Estimates, from a fitted model

Per our discussion, RuBa₂O₅ (Pnma) has an ML-estimated band gap of 1.8 eV.

Per our discussion, ordered Rb₁.₅K₀.₅MoO₄ has an ML-estimated band gap of 4.8 eV.

Per our discussion, As4Ir3O16 has an ML-estimated band gap of 1.1 eV.

Per our discussion, Cu0.61Ag1.39ZnSnS4 has an ML-estimated band gap of 1.4 eV.